# Values estimated by a neural network for known or invented materials (not calculations)

Formula & Space group & Case & Theory & IP [eV] \\
\hline
TlYBr4 & C2/m & (20-3) surface, from the bulk band edges & ML-hybrid DFT (HSE06) & 6.90 \\
RbUTaS6 (11-22) & P312 & from the bulk band edges & ML-hybrid DFT (HSE06) & 6.44 \\
LiAlC (0001) & R-3m & from the bulk band edges & ML-hybrid DFT (HSE06) & 2.69 \\
Mg9Si5 & P63/m & (11-20) surface, from the bulk band edges & ML-hybrid DFT (HSE06) & 3.44 \\
Hg-1212 (Hg-1212) & - & (105) facet, from the bulk band edges & ML-DFT (r2SCAN) & 3.89 \\
RaVSi2O7 (103) & I4/m & from the bulk band edges & ML-hybrid DFT (HSE06) & 7.41 \\
Cs2PdSb2 (130) & Cmcm & from the bulk band edges & ML-hybrid DFT (HSE06) & 2.91 \\
Ca3GdGaS6 & R-3c & (05-54) surface, from the bulk band edges & ML-r²SCAN+rVV10 & 5.70 \\